* TaPt₂(001) [No. 139]: ML-DFT (r2SCAN) surface energy 2.20 J/m^2